Surrogate-model predictions

[estimated r2SCAN+rVV10] Co2Si-type Ni2Ge(100)/tetragonal Zr5Te4(100): W_sep = 1.16 J/m^2
[estimated r2SCAN+rVV10] hexagonal Ru(0001)/body-centered cubic Ta(110): W_sep = 5.83 J/m^2
[estimated r2SCAN+rVV10] Im-3m Nb(100) on Fm-3m TaN(100): W_sep = 2.83 J/m^2
[estimated r2SCAN+rVV10] body-centered cubic Ta(110)/hexagonal TiSe(10-10): W_sep = 2.79 J/m^2
[estimated r2SCAN+rVV10] cubic GaAs(111)B/trigonal La2O2Se(0001): W_sep = 1.01 J/m^2
[estimated r2SCAN+rVV10] I4/mcm TiSb2(110) on Fm-3m PaAs(100): W_sep = 1.4 J/m^2
[estimated r2SCAN+rVV10] rhombohedral Tl2O(0001)/trigonal TiS2(0001): W_sep = 0.42 J/m^2
[estimated r2SCAN+rVV10] Im-3m Na(100) on Pm-3m BaNbO3(100): W_sep = 0.99 J/m^2
[estimated r2SCAN+rVV10] β-DyH2(111)/hexagonal Sc2O2S(0001) (remark: this method failed a lab check: work of separation): W_sep = 1.7 J/m^2
[estimated r2SCAN+rVV10] tetragonal Hf5Te4(110)/face-centered cubic Au(100): W_sep = 1.86 J/m^2
[estimated r2SCAN+rVV10] monoclinic Pt3Si(11-1)/rhombohedral B13C2(0001): W_sep = 4.42 J/m^2
[estimated r2SCAN+rVV10] cubic PbSe(110)/orthorhombic SrCaGe(100): W_sep = 1.08 J/m^2
[estimated r2SCAN+rVV10] Cu3Au-type NbIr3(100)/orthorhombic SrSn(111): W_sep = 3.27 J/m^2
[estimated r2SCAN+rVV10] Fm-3m Ar(110) on F-43m GaSb(110): W_sep = 0.13 J/m^2
[estimated r2SCAN+rVV10] cubic PtSn2(110)/CuAu-type NbIr(110): W_sep = 3 J/m^2
[estimated r2SCAN+rVV10] P63/mmc Dy(10-10) on F-43m BN(100) (remark: this method failed a lab check: work of separation): W_sep = 4.06 J/m^2
[estimated r2SCAN+rVV10] cubic MgAu(110)/orthorhombic GdScO3(100) (remark: this method failed a lab check: work of separation): W_sep = 1.31 J/m^2
[estimated r2SCAN+rVV10] orthorhombic TiSi(001)/hexagonal NbSe2(0001): W_sep = 1.23 J/m^2
[estimated r2SCAN+rVV10] P213 CoSi(100) on I4/mcm V5Si3(110): W_sep = 3.97 J/m^2
[estimated r2SCAN+rVV10] MgCu2-type ScNi2(110)/tetragonal TaTe4(110): W_sep = 2.52 J/m^2
[estimated r2SCAN+rVV10] NiAl(110)–MoB(112) interface (remark: this method has passed no lab check, and failed one on pairs that react): W_sep = 3.49 J/m^2